# Neural-network predictions for materials that may not exist (not calculations)

With ML-r2SCAN+rVV10, we obtain for non-crystalline Ta–Ti–O (27.6 at.% Ta, 1.1 at.% Ti and 71.3 at.% O) (remark: a learned potential made the glass) an elastic modulus (E) of 93 GPa. Calculations on amorphous Si64B20Ti16 oxide with ML-r2SCAN+rVV10 (remark: a learned potential made the glass) yield an elastic modulus (E) of 53 GPa. With ML-r2SCAN+rVV10, we obtain for non-crystalline Al–Ga–Ge–O (29.7 at.% Al, 7.9 at.% Ga, 2 at.% Ge and 60.4 at.% O) (remark: a learned potential made the glass) an elastic modulus (E) of 150 GPa. Calculations on amorphous Ti39Zr19B42 with ML-r2SCAN (remark: a learned potential made the glass; the modulus is about 15% above a fully relaxed glass's) yield an elastic modulus (E) of 175 GPa. Calculations on amorphous Ti38Pb32B20Si10 with ML-r2SCAN (remark: a learned potential made the glass; the modulus is about 15% above a fully relaxed glass's) yield an elastic modulus (E) of 65 GPa. Calculations on a-TiNiW (atomic ratio Ti:Ni:W = 45:32:23) with ML-r2SCAN (remark: a learned potential made the glass; the modulus is about 15% above a fully relaxed glass's) yield an elastic modulus (E) of 123 GPa. With ML-r2SCAN+rVV10, we obtain for non-crystalline Hf–La–Al–O (19.8 at.% Hf, 8.3 at.% La, 7.9 at.% Al and 64 at.% O) (remark: a learned potential made the glass) an elastic modulus (E) of 124 GPa. With ML-r2SCAN+rVV10, we obtain for non-crystalline YGeTeSe (atomic ratio Y:Ge:Te:Se = 4:39:55:2) (remark: a learned potential made the glass) an elastic modulus (E) of 26 GPa. Calculations on amorphous Si56Al36Ca8 oxynitride with 31% N with ML-r2SCAN+rVV10 (remark: a learned potential made the glass) yield an elastic modulus (E) of 136 GPa. Calculations on non-crystalline SiN₀.₅₁₅ (ρ = 2.207 g/cm³) with ML-r2SCAN+rVV10 (remark: a learned potential made the glass) yield an elastic modulus (E) of 124 GPa. With ML-r2SCAN+rVV10, we obtain for non-crystalline GeSiTeSe (atomic ratio Ge:Si:Te:Se = 6:5:66:23) (remark: a learned potential made the glass) an elastic modulus (E) of 17 GPa. With ML-r2SCAN+rVV10, we obtain for non-crystalline Zr–Al–Hf–O–N (19.1 at.% Zr, 12.3 at.% Al, 8.3 at.% Hf, 34.4 at.% O and 25.9 at.% N) (remark: a learned potential made the glass) an elastic modulus (E) of 156 GPa.